Estimated by a model fitted to DFT

* c-BN, Ta–Cd complex (Ta_B–Cd_B): estimated HSE06 Eb (isolated defects minus complex) for Cd_B′ + Ta_B• → (Cd_B–Ta_B)× 1.06 eV
* zinc-blende GaAs (F-43m), Cl on As's site next to interstitial C: ML-predicted HSE06 Eb (isolated defects minus complex) for Cl_As•• + Cᵢ× → (Cl_As–Cᵢ)•• 0.75 eV
* α-Al₂O₃ (R3̄c), F–Zn complex (Fᵢ–Zn_Al): estimated HSE06 Eb (isolated defects minus complex) for neutral defects 0.74 eV
* rock-salt TiN, Fe–vacancy pair moving on the N sublattice: ML-estimated r2SCAN migration barrier 3.77 eV